Estimated by a model fitted to DFT

1. Ni$_{2}$Ge(101) on ThCl$_{4}$(100): surrogate r²SCAN+rVV10 (remark: this method failed a lab check: work of separation) work of separation 0.35 J/m²
2. NiGe(011) on PdGa(100): surrogate r²SCAN+rVV10 work of separation 2.07 J/m²
3. Ti$_{6}$O(10$\bar{1}$0) on TiAl$_{3}$(101): surrogate r²SCAN+rVV10 work of separation 3.61 J/m²
4. AuSn$_{4}$(010) on TaRu(110): surrogate r²SCAN+rVV10 work of separation 2.71 J/m²
5. PdCu$_{3}$(100) on CaWO$_{4}$(001): surrogate r²SCAN+rVV10 (remark: this method failed a lab check: work of separation) work of separation 0.86 J/m²
6. PtSn$_{2}$(111) on PrH$_{2}$(110): surrogate r²SCAN+rVV10 work of separation 1.38 J/m²
7. MnSb(10$\bar{1}$0) on V$_{3}$B$_{2}$(110): surrogate r²SCAN+rVV10 work of separation 3.27 J/m²
8. Sr$_{2}$Ta$_{2}$O$_{7}$(010) on Cu$_{2}$CdSnS$_{4}$(001): surrogate r²SCAN+rVV10 work of separation 0.43 J/m²
9. Si(100) on AuBr(001): surrogate r²SCAN+rVV10 work of separation 0.46 J/m²
10. cubic CsPbBr$_{3}$(110) on LaInO$_{3}$(001): surrogate r²SCAN+rVV10 work of separation 0.75 J/m²
11. Mg$_{2}$Sn(110) on MgAl$_{2}$O$_{4}$(110): surrogate r²SCAN+rVV10 work of separation 1.15 J/m²
12. Cr(110) on NdCd(100): surrogate r²SCAN+rVV10 work of separation 2.74 J/m²